Machine-learned estimates follow: all values approximate what the named method would give, and none is a calculation or measurement. Some random noise has been added.

The entry for an interstitial iron atom at the Cr3Si (A15)/Si (110) interface (remark: an idealized interface) records the ML-r2SCAN interfacial segregation energy (energy at the preferred interface site, taking the semiconductor interior as zero) as about -2.6 eV.
Going by ML-r2SCAN, the interface segregation energy (lowest-energy interface site minus semiconductor bulk site) for one carbon atom in place of a host Si atom located at the SiGe (110)/WSi2 boundary (remark: an idealized interface) should be -1.3 eV.
Note that the ML-r2SCAN dopant segregation energy (positive if the dopant prefers the semiconductor interior to every interface site) for Pb (fcc) on SiGe (001) with interstitial chromium at the interface (remark: an idealized interface) is -0.6 eV.
Going by ML-r2SCAN, the dopant segregation energy for substitutional arsenic on the Si site located at the Si (110)/Zr3Au boundary (remark: an idealized interface) should be -0.9 eV.
Modelling an interface between HfGe2 and Si (001) containing tellurium at a site normally held by Si (remark: an idealized interface) with ML-r2SCAN, one finds that the segregation energy (final minus initial energy as the dopant leaves the semiconductor interior for the best interface site) is -2.0 eV.
Our ML-r2SCAN estimate of the dopant segregation energy (positive if the dopant prefers the semiconductor interior to every interface site) for an interstitial tantalum atom at the boundary between Si (001) and a film of Rh2Ge (remark: an idealized interface) is -2.69 eV.
The interfacial dopant segregation energy obtained with ML-r2SCAN for one tellurium atom in place of a host Si atom located at the Si (110)/V3Si (A15) boundary (remark: an idealized interface) is -2.5 eV.
Based on ML-r2SCAN, the best-site segregation energy for the Ti_i defect where WSi2 meets SiGe (001) (remark: an idealized interface) is estimated at -2.8 eV.
With the ML-r2SCAN functional, the dopant segregation energy (best interface site relative to the semiconductor interior, negative if the interface is preferred) for one hydrogen atom in an interstitial position at the interface of Si (110) with an overlayer of TaGe2 (CrSi2 type) (remark: an idealized interface) works out to -1.75 eV.
With ML-r2SCAN, the best-site segregation energy (interface minus semiconductor interior) for substitutional tin at the interface that SiGe (110) forms with Mo3Si (A15) (remark: an idealized interface) is about -0.5 eV.
Applied to aluminum at a site normally held by Si sitting between the amorphous Si0.9Ge0.1O2 film and the Si (001) surface (remark: an idealized interface; a learned potential made the glass), ML-r2SCAN gives the interfacial segregation energy (energy at the preferred interface site, taking the semiconductor interior as zero) as -1.1 eV.
For the bulk-to-interface segregation energy for antimony occupying one Ge site placed at the Ir2Si-on-Ge (111) interface (remark: an idealized interface), the ML-r2SCAN value is -1.2 eV.
